Properties predicted by machine learning for materials that may not exist (not calculations).

ML-r2SCAN+rVV10 run on tetragonal Bi3InTe4 (space group I4/mmm) (remark: probably metallic, and in good metals electrons carry most of the heat) finished: amorphous limit of the lattice thermal conductivity = 0.30 W/mK
ML-r2SCAN+U run on monoclinic RaK2NiF6 (space group P2_1/c) finished: amorphous limit of the lattice thermal conductivity = 0.65 W/mK
ML-DFT (r2SCAN) run on La15Al12Zn4Bi (space group I4/mmm) (remark: probably metallic, and in good metals electrons carry most of the heat) finished: amorphous limit of the lattice thermal conductivity = 0.54 W/mK
ML-DFT (r2SCAN) run on rhombohedral Pd2ZnAu2 (space group R-3m) (remark: probably metallic, and in good metals electrons carry most of the heat) finished: amorphous limit of the lattice thermal conductivity = 0.63 W/mK
ML-DFT (r2SCAN) run on orthorhombic Ba5Sc5Se19 (space group Imm2) finished: amorphous limit of the lattice thermal conductivity = 0.50 W/mK
ML-DFT (r2SCAN) run on tetragonal Ni15AlGe4 (space group P4/mmm) (remark: probably metallic, and in good metals electrons carry most of the heat) finished: amorphous limit of the lattice thermal conductivity = 1.5 W/mK
ML-DFT (r2SCAN) run on Ca2Zn6CrAu3 (space group P63/mmc) (remark: probably metallic, and in good metals electrons carry most of the heat) finished: amorphous limit of the lattice thermal conductivity = 0.62 W/mK
ML-DFT (r2SCAN) run on tetragonal Pt8Ga2P (space group P4/mmm) (remark: probably metallic, and in good metals electrons carry most of the heat) finished: amorphous limit of the lattice thermal conductivity = 0.78 W/mK
ML-DFT (r2SCAN) run on tetragonal Mo2Mg2PdIn6 (space group P4/mmm) (remark: probably metallic, and in good metals electrons carry most of the heat) finished: amorphous limit of the lattice thermal conductivity = 0.70 W/mK
ML-DFT (r2SCAN) run on orthorhombic Zr2Ni3La2 (space group Pmma) (remark: probably metallic, and in good metals electrons carry most of the heat) finished: amorphous limit of the lattice thermal conductivity = 0.55 W/mK
ML-DFT (r2SCAN) run on Ti2MoGa (space group P4/mmm) (remark: probably metallic, and in good metals electrons carry most of the heat) finished: amorphous limit of the lattice thermal conductivity = 1.1 W/mK
ML-r2SCAN+rVV10 run on tetragonal ZnZrP2 (space group I-42d) finished: amorphous limit of the lattice thermal conductivity = 0.73 W/mK
ML-r2SCAN+U run on rhombohedral Ti3VGa2(PO4)6 (space group R3) finished: amorphous limit of the lattice thermal conductivity = 1.6 W/mK
ML-DFT (r2SCAN) run on tetragonal La2InSn2 (space group P4/mbm) (remark: probably metallic, and in good metals electrons carry most of the heat) finished: amorphous limit of the lattice thermal conductivity = 0.43 W/mK
ML-r2SCAN+rVV10 run on Sn6BiMo3Te2 (space group C2/m) (remark: probably metallic, and in good metals electrons carry most of the heat) finished: amorphous limit of the lattice thermal conductivity = 0.57 W/mK
ML-DFT (r2SCAN) run on hexagonal MoRh2Cu (space group P6_3/mmc) (remark: probably metallic, and in good metals electrons carry most of the heat) finished: amorphous limit of the lattice thermal conductivity = 1.1 W/mK